Wherever a method is named below, the value is a machine-learned estimate of what it would give, not a calculation or measurement. Some random noise has been added.

Based on ML-HSE06, the association energy (neutral pair from neutral constituents, isolated defects minus complex) for S on F's site next to interstitial Cr in CaF2 (Fm-3m) is estimated at about 6.5 eV.
Evaluating the complex binding energy for neutral defects (energy cost of separating the pair) for a pair made of a fluorine-for-oxygen substitution and an interstitial platinum atom in anatase (TiO<sub>2</sub>) with ML-HSE06 gives about 0.2 eV.
With ML-HSE06, the defect-pair binding energy (all species neutral, positive for attraction) for the nearest-neighbour pair of substitutional titanium on the Mo site and one bromine atom in place of a host Se atom in 1L-MoSe₂ is about 2.0 eV.
We consider a vacancy of W next to Te on Se's site in 2H-WSe2 (P63/mmc), for which the ML-HSE06 association energy (positive if bound) for neutral pair from neutral constituents is about 0.6 eV.
According to ML-HSE06, the binding energy (positive if they attract) (between neutral defects) for the Te(O)-Ni(i) associate in monoclinic ZrO2 (No. 14) equals 0.1 eV.
The entry for the V$_\text{O}$-Pt$_\text{i}$ complex in rutile germanium(IV) oxide records the ML-HSE06 binding energy (positive if they attract) (between neutral defects) as 4.2 eV.
[ML-HSE06] The association energy (energy released on pairing, with all species neutral) for cadmium substituting for W and hydrogen occupying one S site on neighbouring sites in 1L-WS₂ is 1.8 eV.
The ML-HSE06 value of the binding energy (neutral defects, > 0 is attractive) for interstitial N next to interstitial Sc in anatase TiO2 (I41/amd) is 3.7 eV.
The ML-HSE06 result for the complex binding energy for neutral defects (energy released on pairing) of a complex of an Ag dopant on a Ti site and the C interstitial in tetragonal SrTiO3 is 2.44 eV.
In the ML-HSE06 description of a Br-on-O substitution paired with F at an interstitial site (Br_{O}–F_{i}) in cassiterite (O2Sn), the binding energy (positive if bound) for neutral defects is 2.1 eV.
ML-HSE06 puts the E_bind for neutral defects (positive if bound) for the (Ru_i + Na_i) complex in rutile titanium(IV) oxide at 0.6 eV.
Here the Eb (positive if bound) for neutral pair from neutral constituents for Li(i)-Mn(Zn) in cubic zinc sulphide is given by ML-HSE06 as about 1.2 eV.
In ML-HSE06, the binding energy (positive if they attract) (between neutral defects) associated with a hafnium–tellurium defect pair (Hf_i–Te_O) in rutile titanium(IV) oxide (P42/mnm) is -1.50 eV.
For the La_Mo substitutional defect next to niobium on the Mo sublattice in 1L-MoS₂, ML-HSE06 gives the pair stabilization energy (energy saved by combining two neutral defects into a neutral complex) as about 0.8 eV.
Note that the ML-HSE06 complex binding energy for neutral defects (positive = bound) for a Ru dopant on a B site complexed with a Se dopant on a N site (RuB–SeN) in c-boron nitride is about 0.15 eV.
Question: For the 1NN complex of hydrogen at a site normally held by S with the H_S substitutional defect in 1L-WS₂, what is the pair stabilization energy (energy saved by combining two neutral defects into a neutral complex) in ML-HSE06? Answer: about 0.57 eV.
